Task: estimate the ML-r²SCAN with HSE06's shift result for a-AgNbGeSe (atomic ratio Ag:Nb:Ge:Se = 29:27:27:17) (remark: a learned potential made the glass; this method failed a lab check).
Answer: predicted Tauc gap 1.60 eV

Q: What does an ML model of the study of adsorption in HSE06 (starting from r²SCAN's structures) give for a (101) slab of PrPt3In2 [No. 62]?
A: The adsorption energy of S by HSE06 is -1.64 eV.

Q: What does ML-r²SCAN+rVV10 give for CdSbAs [No. 24] (temperature: 300)?
A: The mean lattice thermal conductivity with one isotope of each element at 300 K by the Boltzmann equation in r2SCAN is 2.53 W/(m K).

Q: What does ML-r²SCAN+rVV10 with HSE06 band edges give for P-3m1 CaMg2Sb2(0001) on Pm-3m BaZrO3(100), fit 3?
A: The valence offset (film less substrate) is 3.92 eV.

Q: What does ML-r²SCAN+rVV10 with HSE06 band edges give for Pd3B(010)/NiO(100) (remark: this method failed a lab check)?
A: The electron barrier is 2.63 eV.

Task: estimate the ML-hybrid DFT (HSE06) result for Ba7Ir7F34 [No. 12].
Answer: predicted band gap 0.14 eV

Task: estimate the ML-r²SCAN+rVV10 result for O14H28Al4B2Br14N4 [No. 2].
Answer: formation energy -1.21 eV/atom

Task: estimate the ML model of the study of a defect (r²SCAN, against HSE06's band edges) result for Lu-site Si (Si_Lu) in lutetium tantalate [No. 13] (remark: further charges may be stable).
Answer: defect's formation energy in mid-gap, under the growth that favours it 1.33 eV

Task: estimate the ML-r²SCAN with HSE06 band edges result for Li on Ca's site in Ca2ZnN2 [I4/mmm] (in the growth that favours it most) (remark: further charges may be stable).
Answer: formation energy with Fermi level in mid gap 1.69 eV

Task: estimate the ML-r²SCAN with HSE06's shift result for a-Zr–Y–O–N (24.8 at.% Zr, 13.3 at.% Y, 46.4 at.% O and 15.5 at.% N) (remark: a learned potential made the glass; this method failed a lab check).
Answer: predicted Tauc gap 3.54 eV

Task: estimate the ML-r²SCAN+rVV10 result for a-GeAsTeSe (atomic ratio Ge:As:Te:Se = 17:45:28:10) (remark: a learned potential made the glass).
Answer: density 5.03 g/cm³

Task: estimate the ML-hybrid DFT (HSE06) result for VBO4 [No. 141].
Answer: static dielectric constant 23.9

Q: What does ML-DFT (r2SCAN) give for the (101) surface of CsGaSCl2 [Pnma]?
A: The ionization energy is 5.93 eV.

Q: What does ML-DFT (r2SCAN) give for Ba2NiPtO6 [P21/m]?
A: The mean electron effective mass is 6.9 m_e.

Task: estimate the ML-r²SCAN+rVV10 result for MgLa2Te3 [No. 164].
Answer: bulk modulus 52 GPa

Q: What does ML-r²SCAN+rVV10 with HSE06 band edges give for BaCu4S3(010) grown on CuGaS2(110)?
A: The valence offset (film less substrate) is 0.58 eV.

Q: What does ML-r²SCAN+rVV10 with HSE06 band edges give for SiGe(110) grown on cubic ZnS(111)A?
A: The valence offset (film less substrate) is 1.93 eV.

Task: estimate the ML-r²SCAN+rVV10 with HSE06 band edges result for NbPd3(001)/PbSe(110) (remark: this method failed a lab check).
Answer: electron barrier -0.27 eV

Task: estimate the ML-DFT (r2SCAN) result for Ru2IrGa [P4/mmm].
Answer: predicted band gap 0.00 eV

Q: What does an ML model of a learned potential give for a-GaGeTeS (atomic ratio Ga:Ge:Te:S = 4:8:72:16)?
A: The density is 5.16 g/cm³.

Task: estimate the ML-r²SCAN with HSE06 band edges result for Ge-site Ga (Ga_Ge) in Ti3GeO8 [No. 21] (growth conditions giving the lowest defect formation energy) (remark: further charges may be stable).
Answer: formation energy with Fermi level in mid gap 0.57 eV

Task: estimate the ML-r²SCAN+rVV10 with HSE06 band edges result for SiB3(100) grown on Li3N(10-10).
Answer: valence offset (film less substrate) 0.22 eV

Q: What does ML-DFT (r2SCAN) give for Al3Zn2Ga3O11 [No. 15]?
A: The electronic permittivity by r2SCAN is 3.40.

Q: What does ML-DFT (r2SCAN) give for a-Ge26.4Sc8.3O65.3 (remark: a learned potential made the glass)?
A: The static dielectric constant is 9.0.

Task: estimate the ML-r²SCAN+rVV10 result for a (031) slab of La2IrAg [No. 62].
Answer: work function 3.00 eV

Task: estimate the ML-DFT-PBEsol result for a (11-1) slab of Ti4Al10Ag7Ge14W [No. 8].
Answer: surface energy 1.01 J/m2

Q: What does ML-DFT (r2SCAN) give for the HfO2/PdTa interface, with 4.5 interfacial O atoms per nm² (remark: a learned potential made the glass)?
A: The unrelaxed work of separation is 3.28 J/m².

Task: estimate the ML-r²SCAN with hybrid band edges result for amorphous Hf0.6Si0.4O1.22N0.52 on InGaAs2 (remark: a learned potential made the glass; this method failed a lab check).
Answer: electron barrier 2.79 eV

Q: What does ML-DFT (r2SCAN) give for La2Mg16In5Ga2Pd4 [No. 115]?
A: The shear modulus is 32.9 GPa.

Task: estimate the ML-DFT (r2SCAN) result for MgGa2C2 [P-6].
Answer: bulk modulus 135 GPa

Task: estimate the ML-r²SCAN+rVV10 with HSE06 band edges result for Ag(110)/ZnGeAs2(101) (remark: this method failed a lab check).
Answer: electron barrier 0.73 eV

Task: estimate the ML-DFT (r2SCAN) result for Cs3Pb2CuF9 [No. 12].
Answer: shear modulus 15.1 GPa